1L-GaSe on a ZrSiTe electrode | ML-r²SCAN+rVV10 with HSE06 band edges (remark: this method failed a lab check) | electron barrier: 1.56 eV
In2Ga3 (space group Fm-3, #202) | ML-r2SCAN meta-GGA | predicted band gap: 0.00 eV
Mg2CuO3 (space group Immm, #71) | ML-r2SCAN meta-GGA | mean linear thermal expansion at 300 K: 10.9 ppm/K
IrBr2F (space group Immm, #71) | ML-HSE06 hybrid DFT | predicted band gap: 2.40 eV
(201)-oriented Cu3Si surface (space group Cmmm, #65) | ML-r2SCAN meta-GGA | work function: 4.81 eV
Ba3Sr9Al4O16F4 (space group P422, #89) | ML-r2SCAN meta-GGA (remark: without LO-TO splitting) | highest zone-center phonon frequency: 790 cm⁻¹
tin-tellurium-sulfur glass (25 at.% Sn, 60 at.% Te and 15 at.% S) | ML-r²SCAN+rVV10 (remark: a learned potential made the glass) | Young's modulus: 22.6 GPa
InGaAs2–a-Hf0.6Mg0.4O1.6 interface | ML-r²SCAN with hybrid band edges (remark: a learned potential made the glass; this method failed a lab check) | electron barrier: 2.94 eV